Formula & Space group & Case & Theory & Remark & Result \\
\hline
molybdenum sulfoselenide (MoSeS) & P6_3mc & N_S, at the allowed chemical potentials that minimize its formation energy & ML-r²SCAN+rVV10 with HSE06 band edges & further charges may be stable & defect formation energy with EF halfway between the VBM and CBM 1.2 eV \\
SrCaSe2 & P4/nmm & O_Se, at the allowed chemical potentials that minimize its formation energy & ML-r²SCAN+rVV10 with HSE06 band edges & further charges may be stable & defect formation energy with EF halfway between the VBM and CBM 1.4 eV \\
Sn2TeI2 & R-3m & interstitial B & an ML model of the study of a defect (r²SCAN+rVV10, against HSE06's band edges) & further charges may be stable & formation energy of the defect with the Fermi level at mid-gap, under growth conditions that favour it 2.9 eV \\
Ni2SnO4 & I4/mmm & interstitial Ni, in the growth that favours it most & ML-r²SCAN with HSE06 band edges & further charges may be stable & defect formation energy with EF halfway between the VBM and CBM 0.7 eV \\
elemental boron (B) & R-3m & Si_B, at the allowed chemical potentials that minimize its formation energy & ML-r²SCAN with HSE06 band edges & further charges may be stable & defect formation energy with EF halfway between the VBM and CBM 2.4 eV \\
LiAgSiSe3 & C222_1 & N_Se & an ML model of the study of a defect (r²SCAN+rVV10, against HSE06's band edges, with one trapped carrier's self-interaction removed) & further charges may be stable & formation energy of the defect with the Fermi level at mid-gap, under growth conditions that favour it 1.9 eV \\
BaSbO2Cl & Cmcm & Ba_Sb, at the allowed chemical potentials that minimize its formation energy & ML-r²SCAN with HSE06 band edges & further charges may be stable & defect formation energy with EF halfway between the VBM and CBM 1.1 eV \\
C8H17NO8 & P-1 & O_i, at the allowed chemical potentials that minimize its formation energy & ML-r²SCAN with HSE06 band edges & further charges may be stable & defect formation energy with EF halfway between the VBM and CBM 1.8 eV \\
ZrSnO3 & Pnma & F_O, at the allowed chemical potentials that minimize its formation energy & ML-r²SCAN+rVV10 with HSE06 band edges & further charges may be stable & defect formation energy with EF halfway between the VBM and CBM 0.6 eV \\
Na2Zn(H2P2O7)2·2H2O & P-1 & Al_Zn, at the allowed chemical potentials that minimize its formation energy & ML-r²SCAN with HSE06 band edges & further charges may be stable & defect formation energy with EF halfway between the VBM and CBM 0.7 eV \\
Ge4TeSe3 & Pmn21 & P on Se's site & an ML model of the study of a defect (r²SCAN+rVV10, against HSE06's band edges) & further charges may be stable & formation energy of the defect with the Fermi level at mid-gap, under growth conditions that favour it 0.2 eV \\
dibarium silicate (Ba2SiO4) & Pnma & Sr_Ba, at the allowed chemical potentials that minimize its formation energy & ML-r²SCAN with HSE06 band edges & further charges may be stable & defect formation energy with EF halfway between the VBM and CBM 0.1 eV \\
barium zinc oxide (BaZnO2) & Cmcm & V_O, at the allowed chemical potentials that minimize its formation energy & ML-r²SCAN with HSE06 band edges & further charges may be stable & defect formation energy with EF halfway between the VBM and CBM 0.9 eV \\
CaB4S7 & Pmn21 & La on Ca's site, in the growth that favours it most & ML-r²SCAN with HSE06 band edges & further charges may be stable & defect formation energy with EF halfway between the VBM and CBM 0.5 eV \\
Al2BiP & I-42d & Sn on P's site & an ML model of the study of a defect (r²SCAN+rVV10, against HSE06's band edges) & further charges may be stable & formation energy of the defect with the Fermi level at mid-gap, under growth conditions that favour it 1.1 eV \\
cesium cadmium tribromide (CsCdBr3) & P6_3/mmc & Pr_Cd, at the allowed chemical potentials that minimize its formation energy & ML-r²SCAN+rVV10 with HSE06 band edges & further charges may be stable & defect formation energy with EF halfway between the VBM and CBM 0.3 eV \\
As2TeS2 & C2/c & S_Te, at the allowed chemical potentials that minimize its formation energy & ML-r²SCAN with HSE06 band edges & further charges may be stable & defect formation energy with EF halfway between the VBM and CBM 0.0 eV \\
Ga2LaN3 & Imm2 & interstitial N, in the growth that favours it most & ML-r²SCAN with HSE06 band edges & further charges may be stable & defect formation energy with EF halfway between the VBM and CBM 3.0 eV \\
Al5Si3Bi3Se18 & C2/m & Pb_Bi, at the allowed chemical potentials that minimize its formation energy & ML-r²SCAN with HSE06 band edges & further charges may be stable & defect formation energy with EF halfway between the VBM and CBM 0.0 eV \\
ZnIn2SnO6 & R3 & Sb_Sn & an ML model of the study of a defect (r²SCAN, against HSE06's band edges) & further charges may be stable & formation energy of the defect with the Fermi level at mid-gap, under growth conditions that favour it -1.8 eV \\
trichromium tetroxide (Cr3O4) & P4_2/mbc & V_Cr, at the allowed chemical potentials that minimize its formation energy & ML-r²SCAN with HSE06 band edges & further charges may be stable & defect formation energy with EF halfway between the VBM and CBM 0.8 eV \\
lutetium orthoniobate (LuNbO4) & C2/c & F_O, at the allowed chemical potentials that minimize its formation energy & ML-r²SCAN with HSE06 band edges & further charges may be stable & defect formation energy with EF halfway between the VBM and CBM -0.5 eV \\
Ga3CuAu2S6 & P-1 & V_Au, at the allowed chemical potentials that minimize its formation energy & ML-r²SCAN with HSE06 band edges & further charges may be stable & defect formation energy with EF halfway between the VBM and CBM -0.1 eV \\
Ba2Sr2BeO5 & P2_1/m & V_O, at the allowed chemical potentials that minimize its formation energy & ML-r²SCAN with HSE06 band edges & further charges may be stable & defect formation energy with EF halfway between the VBM and CBM -0.8 eV \\
Ca2Nb2RuO11 & Cmc2_1 & F_O, at the allowed chemical potentials that minimize its formation energy & ML-r²SCAN with HSE06 band edges & further charges may be stable & defect formation energy with EF halfway between the VBM and CBM 0.0 eV \\
TlAgTe & Pnma & F_Te, at the allowed chemical potentials that minimize its formation energy & ML-r²SCAN+rVV10 with HSE06 band edges & further charges may be stable & defect formation energy with EF halfway between the VBM and CBM 1.5 eV \\
BaMg2As2 & P-3m1 & Mg_Ba, at the allowed chemical potentials that minimize its formation energy & ML-r²SCAN+rVV10 with HSE06 band edges & further charges may be stable & defect formation energy with EF halfway between the VBM and CBM 0.7 eV \\
ScAl3N4 & Cm & Si_Al, at the allowed chemical potentials that minimize its formation energy & ML-r²SCAN with HSE06 band edges & further charges may be stable & defect formation energy with EF halfway between the VBM and CBM -0.6 eV \\
arsenopyrite iron arsenide sulfide & - & V_As, at the allowed chemical potentials that minimize its formation energy & ML-r²SCAN with HSE06 band edges & further charges may be stable & defect formation energy with EF halfway between the VBM and CBM 2.3 eV \\
Al3InGa4Sb8 & I-4 & Sb_i, at the allowed chemical potentials that minimize its formation energy & ML-r²SCAN+rVV10 with HSE06 band edges & further charges may be stable & defect formation energy with EF halfway between the VBM and CBM 3.2 eV \\
Tb2H2SeSO10 & P2_1/c & La_Tb, at the allowed chemical potentials that minimize its formation energy & ML-r²SCAN with HSE06 band edges & further charges may be stable & defect formation energy with EF halfway between the VBM and CBM 0.2 eV \\
NaSrZn3As3 & Pm & H_i, at the allowed chemical potentials that minimize its formation energy & ML-r²SCAN with HSE06 band edges & further charges may be stable & defect formation energy with EF halfway between the VBM and CBM 1.6 eV \\